Estimates, from a fitted model

ML-estimated band gap [eV]
Os0.85Ru0.15O2, 0.62
TbTlO2 (space group R-3m), 2.62
Al2Fe2O5, 3.11
Cs4Bi2Zn2Se7, 1.77
Ba3Tl6B8Te12Se6, 1.49
Ba3Zn0.75Mg0.25Ta2O9, 4.32
NbTe0.356NO0.534, 0.79
SrAg2SnS4 (space group #161), 1.66
K2MnTl6Se5, 1.19
Fe0.29Nd0.71PO4, 3.24
Li0.88Zn0.12Ge1.95Ga0.05N3, 3.71
Cu1.44Ag0.56HgSnS4, 0.93
Sr2AlGa2Sb3O14, 4.14
Zn0.93Ca0.07O, 3.28
BaO0.25S0.75, 3.45
CsAlCu3Cl10, 2.57
LiCaN0.02As0.98, 1.72
Cs3Hf2As5S18, 2.29
K3BaErAg16S12, 1.44
RbHo2Ag3Se5, 1.76
BaPbS3, 1.63
K7Tc2F15, 3.40
Nb0.048Cr0.952O, 1.63
CaSnF6, 7.44
Eu2NaCu3S5, 1.22
La0.796Sc0.199Eu0.005PO3.88S0.12, 6.32
Ag2HgGeSe4, 0.95
K4NiS8Ta2, 1.68
VReS4, 0.77
NaZnH3, 4.55
Cr1.83B0.15Se3, 0.83
Zn0.33Mg0.67MoO4, 4.18